Surrogate-model predictions

α-Al2O3, nearest-neighbor pair of an O interstitial and an extra, interstitial Cr atom by surrogate HSE06 (remark: shallow levels aren't counted) → E(+3/+2) − E_VBM 1.47 eV
monoclinic HfO2, complex of one Sn atom in place of a host Hf atom and the N_i defect at nearest-neighbour separation by ML-estimated HSE06 → defect-pair binding energy for Sn_Hf(0) + N_i(-3) → Sn_Hf–N_i(-3) 0.41 eV
LaAlO3, interstitial Si atoms in charge state +4, rhombohedral by ML-predicted r2SCAN → kinetic barrier to long-range diffusion 2.58 eV
sinoite (Si2N2O), Y occupying one Si site and the C-on-N substitution on neighbouring sites by estimated HSE06 (remark: shallow levels aren't counted) → position of the 0/-1 level above the VBM 1.97 eV
beta-Ga2O3, complex of a magnesium atom occupying a gallium site and silicon substituting for oxygen by surrogate HSE06 → binding energy of the pair in charge state -1 -0.43 eV
zinc-blende SiGe, complex of substitutional Be on the Si site and substitutional P on the Si site at nearest-neighbour separation, an ordered alloy by estimated HSE06 → binding energy (positive if they attract) (Fermi level at mid-gap) 0.58 eV
bulk hexagonal BN, Mn_B-Sn_B pair by estimated HSE06 (remark: shallow levels aren't counted) → CBM-referenced depth of ε(+1/0) 3.31 eV
germanium, nearest-neighbour configuration of interstitial H and the Cu-on-Ge substitution by ML-estimated HSE06 → binding energy at E_F = mid-gap 1.06 eV
3C-SiC, mobile interstitial Co [+2] by ML-predicted r2SCAN → migration barrier 2.57 eV
monoclinic ZrO2 (space group P21/c), 1NN complex of a single W atom replacing Zr with the Mn_i defect by ML-estimated HSE06 (remark: shallow levels aren't counted) → +2/+1 level, VBM-referenced 3.09 eV
α-quartz GeO2, Si on Ge's site next to Te on O's site by ML-estimated HSE06 (remark: shallow levels aren't counted) → E_C − ε(+1/0) 3.51 eV
cubic BAs (space group F-43m), nearest-neighbour configuration of the Hf_B substitutional defect and Mo at a site normally held by B by ML-HSE06 → binding energy (positive if they attract) (Fermi level at the valence band's top) -0.81 eV
2H-WSe2 (space group P63/mmc), Sb substituting for W next to substitutional Sn on the W sublattice by ML-HSE06 → pair binding energy for a Fermi level at the valence band's top 0.03 eV
zinc-blende InP, Mn_In-P_In complex by ML-estimated HSE06 → E_B (neutral) 1.15 eV
diamond cubic Si (space group Fd-3m), Co_i-Ni_i complex by surrogate HSE06 → binding energy (Fermi level at the conduction band's bottom) 0.18 eV
ZnS (space group F-43m), Sc substituting Zn and migrating via a Zn vacancy [-1], zinc-blende by ML-estimated HSE06 → migration barrier 1.45 eV
alpha-quartz SiO2 (space group P3221), nearest-neighbour configuration of Zn substituting for Si and Sb at a site normally held by Si by surrogate HSE06 → binding energy for all-neutral constituents 4.48 eV
AlN (space group P63mc), vacancy-mediated O_N (V_N partner) in the +4 charge state, wurtzite by ML-r2SCAN → energy barrier for diffusion (excluding formation) 2.46 eV
bixbyite In2O3 (space group Ia-3), one F atom in place of a host O atom paired with Be at a site normally held by In at nearest-neighbour distance by ML-predicted HSE06 → energy released by the reaction Be_In(0) + F_O(+1) → Be_In–F_O(+1) 0.5 eV
CaF2 (space group Fm-3m), La on Ca's site next to interstitial N by ML-HSE06 (remark: shallow levels aren't counted) → ε(+3/+2) above the valence band maximum 1.85 eV
bulk 2H-WS2, Cl_S substitution next to a fluorine atom at an interstitial site by ML-estimated HSE06 → binding energy for Cl_S(+1) + F_i(-1) → Cl_S–F_i(0) 0.76 eV
tetragonal SrTiO3, single Mo atom replacing Ti and Sr occupying one Ti site on neighbouring sites by surrogate HSE06 (remark: shallow levels aren't counted) → thermodynamic charge transition level (+2/0) from the valence band 0.9 eV
ceria (CeO2), nearest-neighbour pair of the Zr_Ce substitutional defect and an interstitial Mn atom by estimated HSE06 → complex binding energy, Zr_Ce(0) + Mn_i(+3) → Zr_Ce–Mn_i(+3) 0.83 eV
diamond, 1NN complex of Mn substituting for C with the Cu_i defect by ML-estimated HSE06 → binding energy evaluated at the conduction band's bottom 1.88 eV
wurtzite GaN, first-neighbour pair formed by a single Na interstitial and the O-on-N substitution by surrogate HSE06 → binding energy (positive if they attract) (between neutral defects) -0.22 eV
Hf0.5Zr0.5O2 in hafnia's polar orthorhombic form, with Hf and Zr in alternate (001) planes, first-neighbour pair formed by one O atom in place of a host Hf atom and the Ge-on-Zr substitution by ML-predicted HSE06 (remark: shallow levels aren't counted) → ε(-2/-4) − E_V 4.18 eV
La2O3 (space group P-3m1), +5 state of interstitially diffusing Ta, hexagonal by estimated HSE06 → migration barrier 1.73 eV
zircon, ZrSiO4, nearest-neighbor pair of interstitial Cl and substitutional Al on the Si sublattice by ML-estimated HSE06 (remark: shallow levels aren't counted) → transition level above valence band (-1/-2) 4.39 eV
zinc-blende ZnTe, complex of the Fe interstitial and Fe at an interstitial site at nearest-neighbour separation by estimated HSE06 → binding energy (positive if they attract) (Fermi level at mid-gap) 0.28 eV
wurtzite ZnO, N atom occupying an O site beside substitutional Ga on the O sublattice by surrogate HSE06 → association energy for Ga_O(+2) + N_O(0) → Ga_O–N_O(+2) 2.46 eV
zinc-blende GaP, F on P's site next to interstitial C by ML-predicted HSE06 (remark: shallow levels aren't counted) → transition level for -1/-2 relative to the VBM 2.03 eV